Neural-network predictions for possibly hypothetical materials.

With ML-r²SCAN+rVV10 with HSE06 band edges, we obtain for FePt(001) [P4/mmm] on ZrO2(100) [P42/nmc] (remark: this method failed a lab check) a Schottky barrier Φn of 1.31 eV.
Calculations on NbRh3(111) [Pm-3m] on ZnS(110) [F-43m] with ML-r²SCAN+rVV10 with HSE06 band edges (remark: this method failed a lab check) yield a Schottky barrier Φn of 1.08 eV.
With ML-r²SCAN+rVV10 with HSE06 band edges, we obtain for TiGa3(112) [I4/mmm] on NaCl(100) [Fm-3m] (remark: this method failed a lab check) a Schottky barrier Φn of 2.36 eV.
With ML-r²SCAN+rVV10 with HSE06 band edges, we obtain for Pnma PtSi(100) on Immm Sr2PdO3(001) (remark: this method failed a lab check) a Schottky barrier Φn of 0.46 eV.